{"compound": "LaAl0.5Sc0.5O3/NaTa0.25Sb0.75O3 on SrTiO3(001)", "method": "an ML model of a dielectric-dependent hybrid with spin–orbit coupling", "remark": "this method failed a lab check", "valence band discontinuity ΔEv (positive if higher in LaAl₀.₅Sc₀.₅O₃) [eV]": 0.56}
{"compound": "CsTlHgCl₆", "space_group": "P312, No. 149", "method": "ML-r2SCAN+rVV10", "hole effective mass [m0]": 10.4}
{"compound": "K₄Mg₇Ge₆Sb₁₀", "space_group": "R3m, No. 160", "method": "ML-r2SCAN", "average LTC at 300 K excluding isotope scattering, from r2SCAN Boltzmann transport calculations [W/m·K]": 0.94}
{"compound": "CaHf₂Mg₂Ag₄PtO₁₁(101)", "space_group": "P1, No. 1", "system": "from the bulk band edges", "method": "ML-r2SCAN", "ionization potential (IP) [eV]": 5.07}